Formula	Space group	Case	Theory	E_vac − E_F [eV]
(2 1 1)-oriented HfCo4B4 surface	P42/n	-	ML-r²SCAN	4.77
(0 0 1)-oriented Cr2RuAu surface	P4/nmm	-	ML-r²SCAN	4.62
(30-31)-oriented TcPd surface	P-6m2	-	ML-r²SCAN	4.65
(1 2 1)-oriented YTiIr surface	Imma	-	ML-r²SCAN	3.38
(1 0 0)-oriented Ca8Mg3Ga28Ag surface	Cmmm	-	ML-r²SCAN	3.88
(1 1 1)-oriented TiPt2Ge surface	P4/mmm	-	ML-PBEsol	4.70
(0 1 0)-oriented Li2ScIrIBr surface	Pmmm	-	ML-r²SCAN+rVV10	3.94
(1 3 0)-oriented ordered GaTe1.5S1.5Au2 surface	Imm2	-	ML-r²SCAN	5.36
Hf7B10N2	P-3m1	(11-26) surface	ML-r²SCAN	3.81
Hf4CuC3P2	P21/m	(001) surface	ML-r²SCAN	5.03
(0 0 1)-oriented LaRuSi2 surface	P21/m	-	ML-r²SCAN	3.96
(3 1 0)-oriented manganese disilicide surface	Cmcm	-	ML-r²SCAN+rVV10	4.59
BaNi2Cd	Pmma	(011) surface	ML-r²SCAN	2.68
(0001)-oriented CuHf6C4 surface	R-3m	-	ML-r²SCAN	4.35
(1 3 0)-oriented TaNi11 surface	Immm	-	ML-r²SCAN	4.72
(1 0 1)-oriented La2ThSc3P4Rh7 surface	P1	-	ML-r²SCAN+rVV10	3.34